Surrogate-model predictions for real and hypothetical materials (not calculations).

SrLi$_5$Cu$_5$Ag$_3$O$_3$ (C222, #21) by ML-r²SCAN+U -> T$_{MFA}$ 74 K
Li$_4$Sc$_6$Al$_5$Si$_5$ (P$\bar{3}$m1, #164) by ML-r2SCAN meta-GGA -> absorptive part of the interband relative permittivity at 0.75 eV 29.4
LaScGeSe$_4$ (P2$_1$, #4) by ML-r²SCAN+rVV10 -> elastic constant C$_{66}$ 30.5 GPa
HfTaSi (Ima2, #46) by ML-r2SCAN meta-GGA -> absorptive part of the interband relative permittivity at 1.5 eV 25.2